formula  method  remark  work of separation per unit area [J m⁻²]
cubic AlP(110)/orthorhombic BiInO3(100) interface  ML-r2SCAN+rVV10  this method failed a lab check  1.95
α-CaF2(111)/rhombohedral CrCl3(0001) interface  ML-r2SCAN+rVV10  this method failed a lab check  0.22
cubic SrHg(111)/trigonal Hf2N2S(0001) interface  ML-r2SCAN+rVV10  this method failed a lab check  1.07
zinc-blende BN(110)/cubic Cu3TaS4(110) interface  ML-r2SCAN+rVV10  this method failed a lab check  0.60
cubic ScPt(110)/B3 AlSb(110) interface  ML-r2SCAN+rVV10  this method failed a lab check  1.66
zircon-type NbBO4(100)/orthorhombic ScAlN2(010) [wurtzite (10-10)] interface  ML-r2SCAN+rVV10  this method failed a lab check  1.60
cubic NiAl(110)/tetragonal AlGaAs2(001) [zincblende (100)] interface  ML-r2SCAN+rVV10  this method failed a lab check  1.32
h-YInO3(11-20)/tetragonal Sr2TiO4(001) interface, coincidence cell 2  ML-r2SCAN+rVV10  this method failed a lab check  1.37
orthorhombic ZnSb(010)/trigonal SiO2(10-10) interface  ML-r2SCAN+rVV10  this method failed a lab check  1.59
cubic NaCl(100)/tetragonal PdSe(100) interface  ML-r2SCAN+rVV10  this method failed a lab check  0.29
Pm-3m Fe4N(110) on Ia-3 Dy2O3(110)  ML-r2SCAN+rVV10  this method failed a lab check  2.24
tetragonal Zr2Ni(110)/tetragonal TiAl(101) interface  ML-r2SCAN+rVV10  this method failed a lab check  3.54
P63/mmc BaAgSb(10-10) on I-42d ZnSnP2(110)  ML-r2SCAN+rVV10  this method failed a lab check  0.72
P63/mmc Ti2AlC(0001) on P21/c BaO2H2(10-1)  ML-r2SCAN+rVV10  this method failed a lab check  1.79
rhombohedral Ba3Nb2O8(0001)/hexagonal Si3N4(11-20) interface  ML-r2SCAN+rVV10  this method failed a lab check  1.98
cubic Si(110)/low-BaSi2O5(100) interface  ML-r2SCAN+rVV10  this method failed a lab check  0.21
Cmce BaB2Se6(001) on Fm-3m Rb2Te(110), fit 2  ML-r2SCAN+rVV10  this method failed a lab check  0.28
P4132 Ta3Al2C(100) on P21/c ZrO2(11-1)  ML-r2SCAN+rVV10  this method failed a lab check  2.10
Pnma LaYO3(001) on I-42m Cu2ZnSiTe4(001)  ML-r2SCAN+rVV10  this method failed a lab check  0.84
orthorhombic Nb3B4(001)/C15 PrPt2(100) interface, coincidence cell 2  ML-r2SCAN+rVV10  this method failed a lab check  3.58
rhombohedral SrCN2(01-12)/cubic BaSnO3(110) interface  ML-r2SCAN+rVV10  this method failed a lab check  1.25
orthorhombic Ag3Sn(001)/bixbyite Ho2O3(100) interface  ML-r2SCAN+rVV10  this method failed a lab check  1.12
cubic Sc3InN(100)/orthorhombic GeSe(100) interface  ML-r2SCAN+rVV10  this method failed a lab check  1.87
orthorhombic Sr2Si(100)/trigonal CaZn2P2(0001) interface  ML-r2SCAN+rVV10  this method failed a lab check  1.11